Estimated by a model fitted to DFT

With ML-predicted r2SCAN, we obtain for the -4 state of Ni_Y bound to a nearest-neighbour Y vacancy in bixbyite Y2O3 a long-range migration barrier of 2.23 eV.
With surrogate DFT-HSE06, we obtain for the complex formed by substitutional Au on the C site and substitutional vanadium on the Si site in 4H-CSi a binding energy (positive if they attract) (Au_C(0) + vanadium_Si(+1) → Au_C–vanadium_Si(+1)) of 1.51 eV.
Calculations on interstitial K next to interstitial Ni in polar orthorhombic HfO2 with ML-estimated HSE06 yield a binding energy of the complex formed via K_i(+1) + Ni_i(+1) → K_i–Ni_i(+2) of -0.09 eV.
With estimated HSE06, we obtain for the C_Ge-Cl_i pair in rutile GeO2 (remark: shallow levels aren't counted) a position of the +3/+2 level above the VBM of 0.23 eV.
With estimated HSE06, we obtain for the F_O substitutional defect directly beside Be substituting for Al in α-Al2O3 (space group R-3c) (remark: shallow levels aren't counted) a thermodynamic 0/-2 level above the valence band of 7.96 eV.
Calculations on F on N's site next to Ta on Ga's site in wurtzite GaN (space group P63mc) with ML-HSE06 yield a stabilization energy of the pair in F_N(0) + Ta_Ga(+2) → F_N–Ta_Ga(+2) of 0.71 eV.
Calculations on the Fe interstitial adjacent to one Li atom in place of a host Be atom in wurtzite BeO (space group P63mc) with surrogate HSE06 (remark: shallow levels aren't counted) yield a transition level for +2/+1 relative to the VBM of 2.27 eV.
With ML-HSE06, we obtain for the B_W-C_S pair in tungstenite (WS2) (space group P63/mmc) a binding energy (positive if they attract) (Fermi level at mid-gap) of 0.04 eV.
With surrogate HSE06, we obtain for Au at a site normally held by Si and substitutional Pd on the Si site side by side in diamond cubic Si (remark: shallow levels aren't counted) a transition level for 0/-1 relative to the VBM of 0.6 eV.
Calculations on the nearest-neighbour configuration of B substituting for Zr and the H_i defect in Hf0.5Zr0.5O2 in hafnia's polar orthorhombic form, with Hf and Zr in alternate (001) planes with ML-estimated HSE06 (remark: shallow levels aren't counted) yield a 0/-2 level, VBM-referenced of 4.2 eV.
Calculations on interstitially diffusing Ga carrying total charge +1 in α-quartz SiO2 with ML-estimated r2SCAN yield a diffusion barrier of 0.27 eV.
Calculations on the nearest-neighbour pair of the As vacancy and the Ta_Ga substitutional defect in zinc-blende GaAs with ML-predicted HSE06 (remark: shallow levels aren't counted) yield a transition level for +3/+2 relative to the VBM of 0.07 eV.
With ML-estimated HSE06, we obtain for one S atom in place of a host P atom and Ga on the P sublattice on neighbouring sites in zinc-blende InP a binding energy (positive if they attract) (Ga_P(0) + S_P(+1) → Ga_P–S_P(+1)) of 0.18 eV.
Calculations on interstitial Cl next to interstitial Ni in monoclinic ZrO2 (space group P21/c) with ML-estimated HSE06 yield a complex binding energy for total charge +2 of 0.24 eV.
Calculations on P_O–V_O pair [+1] in β-Ga2O3 with ML-estimated r2SCAN yield an energy barrier for diffusion (excluding formation) of 2.39 eV.
With surrogate HSE06, we obtain for an extra Li atom between lattice sites as a nearest neighbour of substitutional Na on the Al site in wurtzite AlN a binding energy (positive if they attract) (Na_Al(-1) + Li_i(+1) → Na_Al–Li_i(0)) of 1.2 eV.